Machine-learning estimates, not calculations

The Se_O-Y_Hf pair in monoclinic HfO2 was studied in ML-predicted HSE06, where its pair binding energy at total charge -1 equals 0.18 eV.